Estimates, from a fitted model

Table. ML-estimated enthalpy of formation [eV per atom].
scandium aluminum selenide Sc6AlSe4 (#63) -1.47
AsFe3 -0.13
calcium cadmium nitride Ca2CdN2 -0.68
hafnium antimonide Hf5Sb3 -0.68
CuSiTe3 (#51) -0.19
Li-In compound LiIn3 (#221) -0.21
Zn2Sb2O7 -1.69
Sm6Sn6Sb4S27 -1.11
strontium nitride Sr3N2 -0.70
Zn2Y2Te3Se2 -1.30
MgGa2H8 0.00
Pd-Al compound PdAl3 -0.52
gallium fluoride GaF2 -2.61
thallium arsenide TlAs 0.00
strontium scandium iodide SrSc2I8 -1.51
potassium tungsten sulfide K2WS4 -1.05
terbium antimonide Tb2Sb -1.03
titanium phosphide Ti3P -0.89
cobalt oxide Co9O8 -1.25
Na-Li-Eu compound NaLi4Eu6 -0.04
P6/mmm TbHg2 -0.53
Zr0.93S0.06Se1.94 -1.51
potassium tantalum iodide K2TaI6 -1.10
lutetium oxide LuO2 -3.35
strontium yttrium nickel oxide SrY2NiO5 -3.10
ReLa3Pr3O11Cl3 -3.22
chromium hydride CrH3 0.09
Gd-Ir compound GdIr -0.70
Zr-Rh compound ZrRh5 -0.41
In2P3F17 -2.63
lithium magnesium oxide LiMgO2 -2.40
CaAs2F12 -2.64